Crystal & Functional & Remark & EWF [eV] \\
\hline
HfSiO4–crystalline Ta interface & ML-r2SCAN & a learned potential made the glass; this method failed a lab check & 4.08 \\